Machine-learning estimates, not calculations

According to ML-estimated HSE06, Pd_i^+1 in Y3Al5O12 (Ia-3d) (garnet) has a migration barrier of 0.55 eV.
According to ML-predicted r2SCAN, beryllium migration by the vacancy mechanism in ZrO2 (P21/c) (monoclinic, on Zr's site, paired with a vacancy of Zr, charge -6) has a hopping barrier for long-range diffusion of 1.86 eV.